junction between β-Al1.5In0.25Ga0.25O3 and β-In0.5Al0.5GaO3 (substrate: β-In0.25Ga1.75O3(010)) by an ML model of a dielectric-dependent hybrid + SOC (remark: this method failed a lab check) -> barrier height for electrons going from β-Al1.5In0.25Ga0.25O3 to β-Al0.5In0.5GaO3 -0.98 eV
junction between PbGe0.75Ti0.25O3 and SrTi0.25Hf0.75O3 (substrate: La0.5Bi0.5AlO3(001)) by an ML model of a dielectric-dependent hybrid + SOC (remark: this method failed a lab check) -> barrier height for electrons going from PbTi0.25Ge0.75O3 to SrHf0.75Ti0.25O3 0.98 eV